Estimates for ideal, clean interfaces

Calculations on trigonal IrGe4 (10-10) on an orthorhombic YGe (010) substrate with ML-estimated r²SCAN+rVV10 yield a W_sep of 2.1 J m⁻².
With ML-estimated r²SCAN+rVV10, we obtain for cubic HfRu (110) on a cubic CaSe (100) substrate (remark: this method failed a lab check: work of separation) a W_sep of 1.2 J m⁻².
Calculations on hexagonal Ta2GaC (0001) on a cubic AcH2 (111) substrate with ML-estimated r²SCAN+rVV10 yield a W_sep of 2.3 J m⁻².
With ML-estimated r²SCAN+rVV10, we obtain for orthorhombic Ru5Si3 (100) on a body-centered tetragonal In (101) substrate a W_sep of 2.9 J m⁻².